Q: What does ML-r2SCAN+rVV10 give for amorphous 77.3Ta2O5-18.2SiO2-4.5Al2O3 (mol%) (remark: a learned potential made the glass)?
A: The density ρ is 6.78 g/cm³.

Q: What does ML-r2SCAN+rVV10 give for amorphous 67.9SiO2-19Al2O3-13.1MgO (mol%) (remark: a learned potential made the glass)?
A: The density ρ is 2.54 g/cm³.

Task: estimate the ML-r2SCAN+rVV10 result for amorphous 69.8ZrO2-18.3Na2O-11.8TiO2 (mol%) (remark: a learned potential made the glass).
Answer: density ρ 4.58 g/cm³

Q: What does ML-r2SCAN+rVV10 give for amorphous Si0.51Zr0.26La0.23O0.754N0.754 (remark: a learned potential made the glass)?
A: The density ρ is 4.60 g/cm³.

Task: estimate the ML-r2SCAN+rVV10 result for amorphous 49.6B2O3-40BaO-10.4Al2O3 (mol%) (remark: a learned potential made the glass).
Answer: density ρ 3.43 g/cm³

Task: estimate the ML-r²SCAN result for amorphous W54Mo34Si12 (remark: a learned potential made the glass).
Answer: density ρ 14.36 g/cm³

Task: estimate the ML-r²SCAN result for amorphous Fe79B16Mg5 (remark: a learned potential made the glass).
Answer: density ρ 7.00 g/cm³

Q: What does ML-r2SCAN+rVV10 give for amorphous W30Te37Se33 (remark: a learned potential made the glass)?
A: The density ρ is 7.12 g/cm³.

Task: estimate the ML-r2SCAN+rVV10 result for amorphous 56.6TiO2-20.5Ta2O5-22.9SiO2 (mol%) (remark: a learned potential made the glass).
Answer: density ρ 5.03 g/cm³

Task: estimate the ML-r2SCAN+rVV10 result for amorphous 82.7TiO2-15.3TeO2-2Nb2O5 (mol%) (remark: a learned potential made the glass).
Answer: density ρ 4.24 g/cm³

Q: What does ML-r2SCAN+rVV10 give for amorphous Bi48Zr40Ta12 oxide (remark: a learned potential made the glass)?
A: The density ρ is 7.38 g/cm³.

Q: What does ML-r2SCAN+rVV10 give for amorphous 93SiO2-3.7Y2O3-3.2Bi2O3 (mol%) (remark: a learned potential made the glass)?
A: The density ρ is 2.76 g/cm³.